At the ML-r²SCAN level, amorphous SiO2/HfO2 with an oxide layer of 75% Al and 25% Rh (remark: a learned potential made the glass; this method failed a lab check; the HfO2 is largely crystalline) shows a threshold shift of -0.039 V. At the ML-r²SCAN level, amorphous SiO2/HfO2 with an oxide layer of 50% Ga and 50% Ge (remark: a learned potential made the glass; this method failed a lab check; the HfO2 is largely crystalline) shows a threshold shift of 0.069 V. According to ML-r²SCAN, amorphous SiO2/HfO2 with an oxide layer of 50% Ge and 50% U (remark: a learned potential made the glass; this method failed a lab check; the HfO2 is largely crystalline) has a threshold shift of -0.202 V. At the ML-r²SCAN level, (Sn,Ga)Ox-inserted amorphous SiO2/HfO2 (inserted cations: 75% Sn, 25% Ga) (remark: a learned potential made the glass; this method failed a lab check; the HfO2 is largely crystalline) shows a threshold shift of 0.019 V.